Within ML-r2SCAN, Ga₇In₂Sr₃ [P2/c, monoclinic] is found to have an imaginary part of the dielectric constant due to interband transitions at 1 eV of 35.0.

Within ML-r2SCAN, Nb5C4 [I4/m] is found to have an imaginary part of the dielectric constant due to interband transitions at 1 eV of 36.7.

Within ML-r2SCAN, LaSnCu [P4/nmm] is found to have an imaginary part of the dielectric constant due to interband transitions at 1 eV of 24.3.

Within ML-r2SCAN, Ga₄Sr₂GeSi₃ [P4̄m2, tetragonal] is found to have an imaginary part of the dielectric constant due to interband transitions at 1 eV of 17.4.

SnNb₄C₂ [Cmcm, orthorhombic] was studied in ML-r2SCAN, where its imaginary part of the dielectric constant due to interband transitions at 1 eV equals 40.9.

Within ML-r2SCAN, In2SiNi8Pt [P312] is found to have an imaginary part of the dielectric constant due to interband transitions at 1 eV of 47.3.

ReTl₂KBr₈ [C2/m, monoclinic] was studied in ML-r2SCAN+rVV10, where its imaginary part of the dielectric constant due to interband transitions at 1 eV equals 0.71.

ZnNi₃GdB [P6/mmm, hexagonal] was studied in ML-r2SCAN, where its imaginary part of the dielectric constant due to interband transitions at 1 eV equals 36.3.